Estimated by a model fitted to DFT

| formula | symmetry | system | method | remark | result |
|---|---|---|---|---|---|
| α-quartz SiO2 | - | extra, interstitial C atom beside a missing O atom | ML-HSE06 | shallow levels aren't counted | energy of the 0/-1 transition above the valence band top 5.53 eV |
| 4H-SiC | - | complex of B substituting for C and I in place of one Si atom | ML-HSE06 | shallow levels aren't counted | transition level above valence band (0/-1) 2.98 eV |
| sapphire (Al2O3) | - | nearest-neighbour configuration of interstitial Cr and W at a site normally held by Al | ML-HSE06 | shallow levels aren't counted | ε(+1/0) referenced to the valence band edge 5.15 eV |
| bixbyite Y2O3 | - | Mn replacing an Y atom beside a Ge_Y substitution | surrogate HSE06 | shallow levels aren't counted | location of ε(+3/+2) above the valence band edge 0.44 eV |
| 2H-MoS2 | - | aluminum on the molybdenum site paired with substitutional tantalum on the molybdenum sublattice | estimated HSE06 | shallow levels aren't counted | ε(-2/-3) − E_V 0.94 eV |
| Hf0.5Zr0.5O2 in hafnia's polar orthorhombic form, with Hf and Zr in alternate (001) planes | - | one Br atom in place of a host O atom as a nearest neighbour of the In_Zr substitutional defect | ML-estimated HSE06 | shallow levels aren't counted | +2/0 charge-state transition energy above the VBM 1.01 eV |
| diamond (C) | - | germanium replacing a carbon atom next to titanium at a carbon site | estimated HSE06 | shallow levels aren't counted | thermodynamic 0/-1 level above the valence band 4.46 eV |
| β-Si3N4 | P63/m | Lu at a site normally held by Si adjacent to Ge substituting for Si | ML-predicted HSE06 | shallow levels aren't counted | (-1/-3) level measured from the valence band maximum 5.01 eV |
| cubic Sc2O3 | Ia-3 | Lu on Sc's site next to Re on Sc's site | surrogate HSE06 | shallow levels aren't counted | location of ε(+2/+1) above the valence band edge 3.1 eV |
| wurtzite BeO | P63mc | nearest-neighbour configuration of one Y atom in place of a host Be atom and N on the O sublattice | estimated HSE06 | shallow levels aren't counted | transition level above valence band (+3/+2) 0.01 eV |
| germanium | - | 1NN complex of a single Na interstitial with interstitial Li | ML-predicted HSE06 | shallow levels aren't counted | +2/0 level relative to the VBM 0.62 eV |
| monoclinic ZrO2 | P21/c | nearest-neighbour pair of substitutional S on the O site and In substituting for Zr | ML-predicted HSE06 | shallow levels aren't counted | thermodynamic charge transition level (+5/+3) from the valence band 1.11 eV |
| rutile GeO2 | P42/mnm | one F atom in place of a host O atom and one Li atom in an interstitial position on neighbouring sites | surrogate HSE06 | shallow levels aren't counted | +2/0 level, VBM-referenced 3.65 eV |
| zincblende GaAs | - | defect pair of a vanadium interstitial and a substitutional Ti impurity at the Ga site | ML-HSE06 | shallow levels aren't counted | ε(0/+) − E<sub>v</sub> 1.01 eV |
| tetragonal SrTiO3 | - | single Zr atom replacing Ti paired with Be at a site normally held by Ti at nearest-neighbour distance | ML-HSE06 | shallow levels aren't counted | (+1/0) level measured from the valence band maximum 0.48 eV |
| wurtzite AlN | - | complex of an As_N substitution and a Fe atom occupying an Al site | ML-estimated HSE06 | shallow levels aren't counted | transition level for +4/+3 relative to the VBM 0.09 eV |
| orthorhombic Si2N2O | - | substitutional P on the Si site immediately neighbouring substitutional Cd on the Si site | ML-HSE06 | shallow levels aren't counted | transition level for +1/0 relative to the VBM 0.52 eV |
| 2H-WSe2 | P63/mmc | S on the Se sublattice and one Be atom in place of a host W atom side by side | ML-HSE06 | shallow levels aren't counted | location of ε(-1/-2) above the valence band edge 0.67 eV |
| InGaZnO4 | P2/m | Be_Zn-In_O pair, an ordered alloy | estimated HSE06 | shallow levels aren't counted | thermodynamic charge transition level (+5/+3) from the valence band 1.03 eV |
| rutile SnO2 | - | I on O's site next to Ta on Sn's site | surrogate HSE06 | shallow levels aren't counted | +4/+2 charge-state transition energy above the VBM 0.17 eV |
| zincite (ZnO) | - | S in place of one O atom paired with a Sr_Zn substitution | ML-estimated HSE06 | shallow levels aren't counted | transition level above valence band (+2/0) 0.39 eV |
| monoclinic HfO2 | - | extra Cu atom between lattice sites paired with one F atom in an interstitial position at nearest-neighbour distance | ML-predicted HSE06 | shallow levels aren't counted | (+1/0) level measured from the valence band maximum 2.62 eV |
| rock-salt MgO | - | B_Mg-Fe_Mg complex | ML-predicted HSE06 | shallow levels aren't counted | +1/0 level, VBM-referenced 5.27 eV |
| monoclinic Ga2O3 | - | sulfur substituting for oxygen next to interstitial iron | surrogate HSE06 | shallow levels aren't counted | thermodynamic +4/+2 level above the valence band 1.12 eV |